formula & method & remark & per-atom formation energy [eV atom⁻¹] \\
\hline
amorphous Ga50Sn24Si17Ge9 oxide & ML-r2SCAN+rVV10 & a learned potential made the glass & -2.05 \\
a-Zr$_{22.5}$La$_{7.7}$Zn$_{6.6}$O$_{63.2}$ & ML-r2SCAN+rVV10 & a learned potential made the glass & -3.43 \\
a-TaGeAs (atomic ratio Ta:Ge:As = 14:20:66) & ML-r2SCAN+rVV10 & a learned potential made the glass & -0.07 \\
a-Si–Ti–La–O–N (14.1 at.% Si, 13.4 at.% Ti, 7.7 at.% La, 61.6 at.% O and 3.2 at.% N) & ML-r2SCAN+rVV10 & a learned potential made the glass & -3.20 \\
a-Zn$_{36.79}$Ga$_{9.43}$Hf$_{0.94}$O$_{52.83}$ & ML-r2SCAN+rVV10 & a learned potential made the glass & -1.71 \\
amorphous As33Ge24Te31S12 & ML-r2SCAN+rVV10 & a learned potential made the glass & 0.04 \\
a-GaSeS (atomic ratio Ga:Se:S = 20:47:33) & ML-r2SCAN+rVV10 & a learned potential made the glass & -0.25 \\
amorphous W74B19Cr7 & ML-r2SCAN meta-GGA & a learned potential made the glass & 0.23 \\
a-Y$_{19}$Ti$_{8.4}$Hf$_{6.2}$Zr$_{2.9}$O$_{63.5}$ & ML-r2SCAN+rVV10 & a learned potential made the glass & -3.74 \\
a-InGeTeS (atomic ratio In:Ge:Te:S = 9:13:49:29) & ML-r2SCAN+rVV10 & a learned potential made the glass & -0.14 \\
amorphous Mg62Sn25Ge13 oxide & ML-r2SCAN+rVV10 & a learned potential made the glass & -2.37 \\
a-PbGeAs (atomic ratio Pb:Ge:As = 49:45:6) & ML-r2SCAN+rVV10 & a learned potential made the glass & 0.11 \\